Y6AlV3Ge4 in Cm by ML-r²SCAN → Drude plasma energy ħΩ_p 1.34 eV
tetragonal La-Ni-Ru-Ga compound La₂Ni₃RuGa₄ in P4̄m2 by ML-r²SCAN → Drude plasma energy ħΩ_p 3.54 eV
tetragonal Ba-Mg-In-Rh compound BaMgIn₂Rh in I4̄m2 by ML-r²SCAN → Drude plasma energy ħΩ_p 4.11 eV
hexagonal Li₂WMo₃N₆ (lithium tungsten molybdenum nitride) in P6₃/mcm by ML-r²SCAN → Drude plasma energy ħΩ_p 1.46 eV
hexagonal Ni-Pd-Ga compound Ni₂PdGa in P6₃/mmc by ML-r²SCAN → Drude plasma energy ħΩ_p 4.53 eV
orthorhombic Al₃Cu₂NiHfLa₂ in Amm2 by ML-r²SCAN → Drude plasma energy ħΩ_p 2.90 eV
Ag4H5Rh10Au8S3 in I4/mmm by ML-r²SCAN → Drude plasma energy ħΩ_p 3.56 eV
tetragonal Zr-Pt-Al compound Zr₂Pt₂Al in P4/mbm by ML-r²SCAN → Drude plasma energy ħΩ_p 4.27 eV
orthorhombic Hf₁₂Mn₆Ge₁₁Pt₃ in Imma by ML-r²SCAN → Drude plasma energy ħΩ_p 1.64 eV
tetragonal PdCuGeSi₂ in I4̄m2 by ML-r²SCAN → Drude plasma energy ħΩ_p 5.54 eV
tetragonal Ag₄V₆TeSeS₁₂ in P4̄m2 by ML-r²SCAN → Drude plasma energy ħΩ_p 0.87 eV
Ca2Zr4Zn3C3 in C2/c by ML-r²SCAN → Drude plasma energy ħΩ_p 2.27 eV
tetragonal Pr-Pd-Ag compound PrPd₄Ag in P4/mmm by ML-r²SCAN → Drude plasma energy ħΩ_p 4.20 eV
monoclinic Sc₃Al₇In₂P₄Pd₁₆ in P2/m by ML-r²SCAN → Drude plasma energy ħΩ_p 3.59 eV
monoclinic Nb-Fe-Cu compound Nb₂Fe₄Cu₃ in C2/m by ML-r²SCAN → Drude plasma energy ħΩ_p 3.09 eV
WMoRh4 in C2/m by ML-r²SCAN → Drude plasma energy ħΩ_p 5.78 eV
orthorhombic Sr-Ni-Zn compound SrNiZn in Pnma by ML-r²SCAN → Drude plasma energy ħΩ_p 3.63 eV
monoclinic AuGd₄SeS₂ in P2/m by ML-r²SCAN+rVV10 → Drude plasma energy ħΩ_p 2.81 eV
hexagonal HfCo₆Si₄ (hafnium cobalt silicide) in P6̄m2 by ML-r²SCAN → Drude plasma energy ħΩ_p 1.99 eV
hexagonal Sc-Au-Ag compound Sc₃Au₂Ag₃ in P6̄2m by ML-r²SCAN → Drude plasma energy ħΩ_p 3.70 eV
orthorhombic Nb-W-Mo compound Nb₂W₃Mo in Imma by ML-r²SCAN → Drude plasma energy ħΩ_p 6.89 eV
tetragonal Zn-Ir-Ag-In compound ZnIrAgIn₂ in P4/mmm by ML-r²SCAN → Drude plasma energy ħΩ_p 4.49 eV
orthorhombic Sr₄Al₃Si (strontium aluminum silicide) in Pmm2 by ML-r²SCAN → Drude plasma energy ħΩ_p 2.25 eV
tetragonal Ba₂SbPdPt in P4mm by ML-r²SCAN → Drude plasma energy ħΩ_p 2.98 eV